{"compound": "C11H12Br2N2OS2", "space_group": "P-1", "method": "ML-r2SCAN+rVV10", "hole mass [mₑ]": 7.3}
{"compound": "interface between crystalline V3HfN4 and ZrO2", "method": "ML-r2SCAN", "remark": "a learned potential made the glass", "unrelaxed W_sep [J m⁻²]": 2.18}
{"compound": "GaMo3Pd5(21-30)", "space_group": "P6_3/mcm", "method": "ML-RPBE", "adsorption energy of atomic oxygen at the GGA-RPBE level [eV]": -0.78}
{"compound": "GaLa3Zr2", "space_group": "Cmmm", "system": "La vacancy diffusion, path: the easiest", "method": "ML-r2SCAN on a learned potential's paths", "activation energy for migration [eV]": 0.43}